Approximate values from a learned model (not calculations):

Calculations on Mg2CaMoO6 (space group No. 2) with ML-DFT-r2SCAN (remark: without LO-TO splitting) yield a highest zone-center phonon frequency of 837 cm-1.